Surrogate-model predictions

crystal  functional  remark  W_sep [J m⁻²]
Cu3Sn (100)/IrGe (011)  ML-r2SCAN+rVV10  -  2.46
P63/mmc TaS2(0001) on P-3m1 Sc2C(0001)  ML-r2SCAN+rVV10  -  4.32
PtCoO2 (01-12)/Sn (101)  ML-r2SCAN+rVV10  -  1.67
TaS2 (0001)/Gd2BiO2 (101)  ML-r2SCAN+rVV10  -  1.53
RuO2 (100)/AgInTe2 (110)  ML-r2SCAN+rVV10  this method failed a lab check: work of separation  0.89
Pb (001)–C49-type ZrSi2 (001) interface  ML-r2SCAN+rVV10  this method has passed no lab check, and failed one on pairs that react  1.17
PrHg (100)/ErAs (100)  ML-r2SCAN+rVV10  -  1.74
Cu2HgGeS4 (001)/tetragonal HfO2 (001)  ML-r2SCAN+rVV10  -  0.43
PbS (111)/SrZn2As2 (0001)  ML-r2SCAN+rVV10  -  0.63
V3B4 (001)/ScSb (100)  ML-r2SCAN+rVV10  -  3.58
TiRe (111)/KLaO2 (0001)  ML-r2SCAN+rVV10  this method failed a lab check: work of separation  0.64
Ca (111)–TiAl-ended antiperovskite-type Ti3AlC (111) interface  ML-r2SCAN+rVV10  this method has passed no lab check, and failed one on pairs that react  2.03
P63/mmc Ru(0001) on P-3m1 Hf2N2S(0001)  ML-r2SCAN+rVV10  this method failed a lab check: work of separation  2.65
Pm-3m SrHg(111) on P42/mnm ZnF2(100)  ML-r2SCAN+rVV10  this method failed a lab check: work of separation  1.39
Mo3B2 (100)/IrGe4 (10-11)  ML-r2SCAN+rVV10  -  3.55
ScAs (100)/GaAs (100)  ML-r2SCAN+rVV10  this method failed a lab check: work of separation  1.39